HfMnB₄(112̄0) surface [P6/mmm] by an ML model of the study of adsorption in HSE06+D4 (starting from r2SCAN's structures) -> E_ads(H) from HSE06+D4 -1.08 eV
YAgAl₂(130) surface [Cmcm] by ML-r2SCAN -> adsorption energy E_ads of F at the r2SCAN level -2.44 eV
SrAgGa2Sn [Imm2], (100) surface by an ML model of the study of adsorption in HSE06 (starting from r2SCAN's structures) -> ΔE_S* (HSE06) -1.61 eV
LuNb₂SiC(130) surface [Cmcm] by ML-RPBE -> RPBE adsorption energy of H -1.16 eV
Ca₅Sm₂Rh(0001) surface [R3̄m] by ML-r2SCAN -> adsorption energy E_ads of F at the r2SCAN level -3.24 eV
Ni6Ir2Pt17 [P3m1], (110) surface by an ML model of the study of adsorption in HSE06+D4 (starting from r2SCAN+rVV10's structures) -> E_ads(S) from HSE06+D4 -2.26 eV
Sr9Gd9Sc3W2O33 [C2], (22-1) surface by ML-r2SCAN -> adsorption energy E_ads of C at the r2SCAN level 4.02 eV
Ag₂HgSiTe₃O(010) surface [Cm] by an ML model of the study of adsorption in HSE06 (starting from r2SCAN's structures) -> ΔE_F* (HSE06) -0.05 eV
GdAsS(101) surface [Pnma] by an ML model of the study of adsorption in HSE06+D4 (starting from r2SCAN's structures) -> E_ads(H) from HSE06+D4 0.21 eV
Sm₂ZnSb₃(112) surface [P4̄m2] by ML-r2SCAN -> adsorption energy E_ads of F at the r2SCAN level -2.00 eV
LuMg₇O₁₂(100) surface [Im3̄] by ML-r2SCAN -> adsorption energy E_ads of Cl at the r2SCAN level -0.50 eV
CdPuTiFeO₆(010) surface [Pc] by ML-r2SCAN -> adsorption energy E_ads of H at the r2SCAN level -0.60 eV
Co₂Ga₅(100) surface [C2/c] by ML-r2SCAN -> adsorption energy E_ads of F at the r2SCAN level -0.85 eV
Sr₄Au₂N(001) surface [I4/mmm] by an ML model of the study of adsorption in HSE06 (starting from r2SCAN's structures) -> ΔE_H* (HSE06) -0.59 eV
V₅GaC₂(011) surface [Amm2] by ML-RPBE -> CO adsorption energy (RPBE) -2.26 eV
Mn₂P (dimanganese phosphide) [Pmm2], (001) face by ML-RPBE -> RPBE adsorption energy of H -0.46 eV
TaAgSn(210) surface [F4̄3m] by ML-r2SCAN -> r2SCAN E_ad(CO) -1.99 eV
LaCu2Be2C [I4/mmm], (112) surface by ML-r2SCAN -> adsorption energy E_ads of O at the r2SCAN level -2.33 eV
CaNiSn(210) surface [Pnma] by ML-RPBE -> RPBE adsorption energy of H -0.49 eV
Zr₂NiSn₂(201̄) surface [C2/m] by an ML model of the study of adsorption in HSE06 (starting from r2SCAN's structures) -> ΔE_H* (HSE06) -0.51 eV
KSbO3-type Bi₃Mn₃O₁₁(111) surface by ML-RPBE -> RPBE adsorption energy of H -1.77 eV
Bi7Cu8SiS16 [Pm], (001) surface by an ML model of the study of adsorption in HSE06 (starting from r2SCAN's structures) -> ΔE_H* (HSE06) -0.24 eV
CoWO₃(BO₃) [P3̄], (112̄1) face by an ML model of the study of adsorption in HSE06+D4 (starting from r2SCAN's structures) -> HSE06-D4 adsorption energy of OH 1.36 eV
Rh2ZrO6 [Im-3m], (100) surface by an ML model of the study of adsorption in HSE06 (starting from r2SCAN's structures) -> ΔE_F* (HSE06) 0.67 eV